1. Br21 Ca1 Cl6 P3 Rb1 Tl1 in #149: ML-r2SCAN+rVV10 and PBEsol+U static k value 6.6
2. Ge/In0.9375Al0.0625P on Si0.75Ge0.25(001): ML-HSE06 + spin-orbit coupling (remark: this method failed a lab check) conduction band discontinuity ΔE_c (positive if higher in the second layer) -0.13 eV
3. O7 Si2 Y2 in #14, Y vacancy migration, ion charge: 3, path: the easiest: ML-r2SCAN on a learned potential's paths activation barrier for hopping 1.67 eV
4. Ba3 I2 S4 in #15, Zn-for-I substitution (ZnI): ML-r2SCAN+rVV10 with HSE06 band edges (remark: further charges may be stable) charge-state transition level (1+/0) referenced to the VBM 1.67 eV
5. Al1 Mn3 N4 Sc1(0 0 1) surface in #52: ML-r2SCAN+rVV10 ionisation energy 3.68 eV
6. BeSe in R-3m: ML-HSE estimated band gap 3.45 eV
7. hexagonal tungsten disulfide (0001) deposited on cubic calcium sulfide (100): ML-r2SCAN+rVV10 (remark: this method failed a lab check) ideal work of separation 0.35 J m⁻²
8. Cu5 Fe7 Pd3 Zr14 in #63: ML-r²SCAN bulk modulus B 126 GPa